Approximate values: calculated results with some random noise added.

Approximate HSE06 predicts the association energy for neutral pair from neutral constituents (positive = bound) for F on O's site next to F on O's site in bixbyite In2O3 (Ia-3) to be -0.3 eV.
For the Si–F complex (Si_Zn–F_O) in wurtzite zinc(II) oxide, the minimum energy found with respect to the nearest pair for charge +3 and defect–defect distance 4.57 Å expected from approximate r²SCAN is -0.8 eV.
For the S–Li complex (S_N–Li_Ga) in α-gallium(III) nitride, the approximate HSE06 association energy for neutral pair from neutral constituents (positive = bound) is about 3.83 eV.
For C in Al at 850 K, the grain-boundary segregation free energy ΔG_seg expected from approximate r²SCAN is -0.57 eV.
For reference, the approximate HSE06 with spin–orbit coupling electron Schottky barrier shift ΔφBn for the Sb-doped a-Ti₀.₅₀(Si,Ge)0.50/Si₀.₅Ge₀.₅ contact stack (sample 6, dopant substituted for Ge at site 6 of the amorphous film, local environment of 5 Ti and 2 Si) is 0.01 eV.
In approximate HSE06, the association energy for neutral pair from neutral constituents (positive = bound) associated with the Mg–Al complex (Mg_Ga–Al_Ga) in beta-gallia (C2/m) is about 0.61 eV.
Based on approximate HSE06, the partition energy ΔE_part (in Ge relative to in Si) for Zn in place of Ge or Si at the interface of Ge on Si(110) (1.59×10¹⁴ per cm²) is estimated at about -1.02 eV.
[approximate HSE06] The ΔEm ([0 1 0] direction) for migration of the N_O–Vac_O pair in hafnium dioxide (P2₁/c, monoclinic, -1 charge state) is 3.3 eV.
Approximate HSE06 association energy for neutral pair from neutral constituents (positive = bound) for a vacancy of Si next to a vacancy of Si in diamond cubic Si (Fd-3m): about 2.21 eV.
The table lists the approximate r²SCAN association energy for Ca_Al[−] + Y_Al[0] ⇌ (Ca_Al–Y_Al)[−] (positive = bound) for Ca on Al's site next to Y on Al's site in α-Al2O3 (R-3c) as about 0.01 eV.
Evaluating the VBO (WSeS − PdSe₂) for PdSe2 on WSeS (remark: this method failed a lab check: barrier for holes) with approximate r2SCAN+rVV10 with HSE06 band edges gives 0.5 eV.
Estimated CBO (PbBi₂Te₄ − SnS₂) for the PbBi₂Te₄/tin disulfide vdW heterojunction (approximate r2SCAN+rVV10 with HSE06 band edges): -0.31 eV.
Next is Ru migration by the interstitial mechanism in Si2N2O (Cmc21, orthorhombic, charge +1, unpaired electrons: 3), where approximate HSE06 puts the ΔEm ([0 0 1] direction) at 0.72 eV.
